Rough figures, taken from calculations and perturbed at random

{"compound": "monoclinic HfO2", "space_group": "P21/c", "system": "Sn on the Hf sublattice and a vacant Hf site on neighbouring sites", "method": "approximate HSE06", "remark": "the host may rearrange around Sn_Hf–v_Hf(-2); Sn_Hf–v_Hf can rearrange into a lower defect; the host may rearrange around v_Hf(-2)", "charge-conserving binding energy for Sn_Hf(0) + v_Hf(-2) → Sn_Hf–v_Hf(-2) [eV]": 0.14}